Machine-learning estimates, not calculations

crystal	symmetry	case	functional	remark	result
alpha-Al2O3	R-3c	Ni_Al-Zn_Al pair	ML-HSE06	shallow levels aren't counted	transition level above valence band (+1/0) 0.77 eV
BN	F-43m	Ru(i), q = 0, zinc-blende	ML-r2SCAN	-	migration barrier 1.96 eV
monoclinic HfO2	-	1NN complex of one F atom in place of a host O atom with an extra Cu atom between lattice sites	estimated HSE06	shallow levels aren't counted	transition level above valence band (+3/+2) 2.07 eV
monoclinic ZrO2	-	nearest-neighbour pair of a single Be atom replacing Zr and Nb at a site normally held by Zr	ML-predicted HSE06	-	binding energy (positive if they attract) (Be_Zr(-2) + Nb_Zr(0) → Be_Zr–Nb_Zr(-2)) 0.18 eV
zinc-blende GaAs	-	nearest-neighbor pair of substitutional Ba on the Ga sublattice and a B_Ga substitution	ML-predicted HSE06	-	charge-conserving binding energy for B_Ga(0) + Ba_Ga(-1) → B_Ga–Ba_Ga(-1) 0.42 eV
3C-SiC	-	first-neighbour pair formed by the Al_Si substitutional defect and Ge at a site normally held by C	ML-HSE06	shallow levels aren't counted	0/-1 level, VBM-referenced 1.3 eV
HfZrO4	Pc	one Ag atom in place of a host Zr atom adjacent to Sc on the Hf sublattice, an ordered alloy	estimated HSE06	shallow levels aren't counted	ε(-1/-2) − E_V 1.21 eV